1. HfSi(210)–Mo(110) interface: ML-r2SCAN+rVV10 (remark: this method failed a lab check) work of separation 4.09 J/m²
2. Cu₂NaSTeTl (Pmmn), (001) face: ML-r2SCAN meta-GGA surface energy 0.14 J/m2
3. C2/m Ni3Sn4(001) on Fm-3m Cs2ZrCl6(100): ML-r2SCAN+rVV10 with HSE06 band edges (remark: this method failed a lab check) electron barrier 1.40 eV
4. ordered BeSe₀.₇₅S₀.₂₅ (Pmn2₁): ML-r2SCAN meta-GGA (remark: without LO-TO splitting) top optical phonon 627 cm-1
5. GeMoS₂ (Fm-3m), neutral sulfur vacancy (V_S), μ_S at the S-rich limit: ML-r2SCAN meta-GGA defect formation energy 2.09 eV
6. CdHgS₃Zn (Imm2): ML-r2SCAN+rVV10 predicted band gap 1.04 eV
7. KBr(110)–Ce(111) interface: ML-r2SCAN+rVV10 with HSE06 band edges electron barrier 1.09 eV
8. AgNbO₃ (Amm2): ML-r2SCAN+rVV10 predicted band gap 1.78 eV
9. MnPt(101) (P4/mmm)/NaCl(100) (Fm-3m) interface: ML-r2SCAN+rVV10 with HSE06 band edges (remark: this method failed a lab check) electron barrier 2.70 eV
10. amorphous S52As11Se37: ML-r2SCAN+rVV10 (remark: a learned potential made the glass) density 3.12 g/cm³
11. amorphous As53Sc47 oxynitride with 36% N: ML-HSE06 hybrid DFT (remark: a learned potential made the glass) predicted gap with tail states 3.56 eV
12. O₄PbRb₄ (P2₁/c), (100) face, from the bulk band edges: ML-r2SCAN+rVV10 ionization energy 3.41 eV
13. F₆GaMgMn (P4₂nm): ML-r2SCAN+U mean electron mass 0.62 m_e
14. ordered Hf₀.₅Zr₀.₅InPd₆ (P-3m1), (10-10) face: ML-r2SCAN meta-GGA surface energy 1.65 J/m2
15. ML PbI₂ on a Pd(110) electrode: ML-r2SCAN+rVV10 unrelaxed work of separation 1.54 J/m²
16. HoAs(100) (Fm-3m)/MgB₇(010) (Imma) interface, fit 3: ML-r2SCAN+rVV10 with HSE06 band edges (remark: this method failed a lab check; 4f levels left out) electron barrier 1.17 eV
17. CaSn2S3 (P-3m1), S migration by the vacancy mechanism, charge: 2, path: the easiest: ML-r2SCAN+rVV10 on a learned potential's paths migration barrier 1.00 eV
18. amorphous Co70Ta20Fe10: ML-r2SCAN meta-GGA (remark: a learned potential made the glass) density 11.21 g/cm³
19. Ir(001) on HfGeO4(001) (scheelite structure): ML-r2SCAN+rVV10 (remark: this method failed a lab check) work of separation 1.63 J/m²
20. Fe₄Nb₂O₉ (Cc): ML-r2SCAN+U electronic permittivity 5.58
21. Al3Mo3C2O6 (P-31m): ML-r2SCAN+rVV10 energy of formation -2.06 eV/atom
22. AlAsSi₂ (I-42d), (102) face, from the bulk band edges: ML-HSE06 hybrid DFT ionization energy 5.40 eV
23. InAs/In0.625Ga0.375As0.125P0.875 on InAs(001): ML-HSE06 + SOC (remark: this method failed a lab check) hole barrier from the first layer into the second 0.05 eV
24. P4/mmm TaRu(101) on Fm-3m LiI(100): ML-r2SCAN+rVV10 with HSE06 band edges (remark: this method failed a lab check) electron barrier 2.06 eV